Properties predicted by machine learning for materials that may not exist (not calculations).

## ZrNiIn4 (Cmcm, #63)
ML-r²SCAN results
elastic constant (C11): 138 GPa

## Y2In3SnTe6 (C2/m)
ML-r2SCAN+rVV10 results
elastic constant (C11): 63 GPa

## BaTiF6 (Fm-3m)
ML-r²SCAN results
elastic constant (C11): 126 GPa

## Cr4NbW2O14 (P4_2nm, #102)
ML-r2SCAN+U results
elastic constant (C11): 334 GPa

## Th2S (C2/m, #12)
ML-r²SCAN results
elastic constant (C11): 125 GPa

## Zn3AsI3 (Pmm2)
ML-r2SCAN+rVV10 results
elastic constant (C11): 61 GPa

## MoTe5 (Cmcm, #63)
ML-r2SCAN+rVV10 results
elastic constant (C11): 70 GPa

## TiCu2Ge6 (C222, #21)
ML-r²SCAN results
elastic constant (C11): 182 GPa

## La5MgSi2 (I4/mcm)
ML-r²SCAN results
elastic constant (C11): 69 GPa

## Th2RuInN (P4/mmm, #123)
ML-r²SCAN results
elastic constant (C11): 187 GPa

## Ca3Sn4Bi3Ir (P4mm, #99)
ML-r²SCAN results
elastic constant (C11): 74 GPa

## Nb15Co (Pm-3m, #221)
ML-r²SCAN results
elastic constant (C11): 254 GPa

## LaIr2P2 (P4/nmm, #129)
ML-r²SCAN results
elastic constant (C11): 296 GPa

## TaNb2Ni (P4_2/mmc, #131)
ML-r²SCAN results
elastic constant (C11): 387 GPa

## Sc3CuIn5 (P-62m)
ML-r²SCAN results
elastic constant (C11): 111 GPa

## Mo2Ni6In (P2/m, #10)
ML-r²SCAN results
elastic constant (C11): 339 GPa

## TlZn2Se2 (Cmcm, #63)
ML-r²SCAN results
elastic constant (C11): 68 GPa

## Sr6Ag2Zn (Fmmm, #69)
ML-r²SCAN results
elastic constant (C11): 39 GPa

## Hf3In4C6 (R-3m)
ML-r²SCAN results
elastic constant (C11): 307 GPa

## LaPt2Au3 (Imm2, #44)
ML-r²SCAN results
elastic constant (C11): 215 GPa

## Tb2ScZn4Ge4 (Immm, #71)
ML-r²SCAN results
elastic constant (C11): 162 GPa

## InSnP14 (Pnma, #62)
ML-r²SCAN results
elastic constant (C11): 51 GPa

## Ti5ZnTe2 (Pbam, #55)
ML-r2SCAN+rVV10 results
elastic constant (C11): 179 GPa

## La2Ir2Pt (Immm, #71)
ML-r²SCAN results
elastic constant (C11): 196 GPa